Estimated by a model fitted to DFT

| compound | method | interface separation energy [J/m²] |
|---|---|---|
| Pm3̄m LaPb₃(111)/R3̄m molybdenum diboride (101̄1) interface | ML-r2SCAN+rVV10 | 2.5 |
| F-43m CdTe(100) on R-3m CdCl2(0001) | ML-r2SCAN+rVV10 | 0.2 |